Estimates, from a fitted model

For each compound: ML-estimated thermal conductivity [W/(m K)]; ML-estimated Debye temperature [kelvin]
hafnium magnesium oxide (Hf3MgO) 17 293
Cs2SrP7 (P21/c) 0.9 191
Te1.4In2Se1.6 0.9 163
MgIrGe 12 282
calcium nickel cobalt arsenide (CaNi1.71Co0.29As2) 18 294
thallium lithium selenide (TlLi9Se5) 1.9 297
Mg2Si0.49Sn0.4Ge0.1Bi0.01 3.1 439
Bi3.79S2.82Se0.18 0.65 161
potassium samarium selenide (KSmSe2) 2.5 230
TiSbPt 4.5 261
cesium potassium beryllium fluoride (Cs3KBe3F10) 1.0 225
bismuth scandium telluride (BiScTe3) (Cmcm) 1.0 177
K6Si10O23 3.3 580
Ca1.008Mg0.984Fe0.005Mn0.0006Ni0.0024C2O6 5.7 583
CdFPbBiS3 0.68 200
CaMnCu2SeO3 1.5 321
SCl2 2.0 153
Tl3WS2.69O1.31 0.53 120
chromium iron nitride (Cr0.25Fe0.75N0.98) 25 514
tin iron oxide (Sn0.93Fe0.07O2) 38 540
potassium silver iodide (KAg2I3) 0.19 102
EuCu1.75P1.5S0.5 3.0 282
Gd6SeO12 2.4 389
CaMgSi2S6 1.9 353